Estimates for ideal, clean interfaces

ML-estimated r²SCAN+rVV10 run on Fm-3m Ni(110) on P42/mnm TaO2(100) finished: work of separation = 2.04 J/m²
ML-estimated r²SCAN+rVV10 run on TaGe2(0001)/YAg(111) finished: work of separation = 2.48 J/m²
ML-estimated r²SCAN+rVV10 run on CaO2H2(0001)/rhombohedral InSe(0001) finished: work of separation = 0.2 J/m²
ML-estimated r²SCAN+rVV10 run on Cu15Si4(110)/ZnSe(110) (remark: this method failed a lab check: work of separation) finished: work of separation = 1.06 J/m²
ML-estimated r²SCAN+rVV10 run on α-W(110)/AlB2(10-12) finished: work of separation = 4.09 J/m²
ML-estimated r²SCAN+rVV10 run on SrSn(010)/LiPd(0001) finished: work of separation = 1.74 J/m²
ML-estimated r²SCAN+rVV10 run on P21/c Pd7Se2(100) on Pm-3m VRh3(110) finished: work of separation = 3.69 J/m²
ML-estimated r²SCAN+rVV10 run on I4/mmm BaO2(001) on P4/nmm CaHBr(001) finished: work of separation = 0.37 J/m²
ML-estimated r²SCAN+rVV10 run on I41/amd TiO2(101) on Fm-3m BaO(100) finished: work of separation = 1.01 J/m²
ML-estimated r²SCAN+rVV10 run on Ca(111) on a Mo-terminated Mo2B(001) (CuAl2 structure) substrate (remark: this method has passed no lab check, and failed one on pairs that react) finished: work of separation = 2.26 J/m²
ML-estimated r²SCAN+rVV10 run on Ni2In3(01-11)/Cd(0001) finished: work of separation = 1.42 J/m²
ML-estimated r²SCAN+rVV10 run on Ce(001) on TiAl-ended Ti3AlC(001) (antiperovskite structure) (remark: this method has passed no lab check, and failed one on pairs that react) finished: work of separation = 2.4 J/m²